- L12 Pd3Pb, (221) face: ML-r2SCAN WF 4.37 eV
- SrI2·2H2O (C2/c), T = 300 K: ML-r2SCAN lattice contribution to thermal conductivity in the isotopically pure limit 0.94 W/m·K
- film of amorphous Tb0.8Ca0.2O1.4 on InP: ML-r²SCAN with hybrid band edges (remark: a learned potential made the glass; this method failed a lab check; 4f levels left out) conduction band offset (insulator relative to the semiconductor) 2.20 eV
- CaCdFeGaO5 (P212121), temperature: 300: ML-r2SCAN r2SCAN-BTE orientationally averaged lattice thermal conductivity at 300 K in the isotopically pure limit 3.6 W/m·K
- Ba3NF3 (P21/m): ML-r2SCAN low-frequency dielectric constant 23.9
- ErAs contact to AlN(000-1): ML-r²SCAN with HSE06 band edges (remark: this method failed a lab check; 4f levels left out) E_c − E_F at the interface 2.66 eV
- Li4Ag4Sn (I4/mmm): ML-r²SCAN+rVV10 formation energy -0.19 eV per atom
- BaSrPrNbO6 (P21), T = 300 K: ML-r²SCAN+rVV10 lattice contribution to thermal conductivity in the isotopically pure limit 1.53 W/m·K
- SrMgAgZn (P-4m2): ML-r2SCAN shear modulus 14.0 GPa
- BaAgSeF (P4/nmm), F monovacancy: ML-r²SCAN with HSE06 band edges (remark: further charges may be stable) transition level ε(1+/0) measured from the VBM 2.01 eV
- CrB-type TaB(010) on top of hexagonal ZnS(0001)A [4H polytype]: ML-r²SCAN+rVV10 with HSE06 band edges (remark: this method failed a lab check) E_c − E_F at the interface 1.46 eV
- V in Pd at 850 K: ML-r2SCAN grain boundary segregation free energy -0.07 eV